# Output of a DFT surrogate for known or invented materials

Compound  Symmetry  Functional  Predicted band gap [eV]
PtV3NaO6  R-3c  ML-HSE06  1.34
Nb2Al2Si2Ni3Se15  I4/mmm  ML-HSE06  0.97
magnesium gallium selenide  R-3m  ML-HSE06  1.33
ScBAs2  P-4m2  ML-HSE06  0.00
Na4HgInP3O12  R3c  ML-HSE06  3.84
C18H13Br3N2O  P-1  ML-HSE06  3.46
SrPb2Cl6  Pnma  ML-HSE06  4.84
NaBaHgBi  P4/nmm  ML-HSE06  0.64
N2H10P2O8  P21/c  ML-HSE06  7.40
Hf2Ga5Ru3Au6  P4mm  ML-HSE06  0.00
IrZnCa2O6  C2/m  ML-HSE06  1.74
Ba6W2ON6  R-3  ML-DD-r²SCANH with spin-orbit coupling  1.59
Tl3AsS3  Pc  ML-HSE06  1.72
C6H6N2OS2  P21  ML-HSE06  3.35
Ta3Nb2V5O25  Cc  ML-DD-r²SCANH with spin-orbit coupling  4.23
La3AgIn2S8  I-42d  ML-HSE06  2.96
Cu3MgS3  R-3  ML-HSE06  0.00
Bi6TeSe2S3  R3m  ML-HSE06  0.00
AlY2CaO5Cl  P4/nmm  ML-HSE06  5.11
SrNa2SiO4  P3121  ML-HSE06  5.45
Sr8ScMn15Sb16  Cm  ML-HSE06  0.44
Na4Li2Tl3As3Se12  C2  ML-HSE06  1.86
NaIn5Sb7P  C2221  ML-HSE06  0.64
Ti5Sc3SbO16  C2/m  ML-HSE06  3.03